According to ML-r2SCAN meta-GGA, monoclinic Nb$_{2}$V$_{3}$W in C2/m has a predicted E$_{g}$ of 0.0 eV. According to ML-r2SCAN meta-GGA, rhombohedral Mn$_{4}$CrCu$_{11}$Ru in R$\bar{3}$m has a predicted E$_{g}$ of 0.0 eV. According to ML-B3LYP, hexagonal Li$_{17}$GaAl$_{18}$S$_{36}$ in P$\bar{6}$m2 has a predicted E$_{g}$ of 3.1 eV. According to ML-r2SCAN meta-GGA, tetragonal BaNiZnAg$_{2}$ in P4/mmm has a predicted E$_{g}$ of 0.0 eV.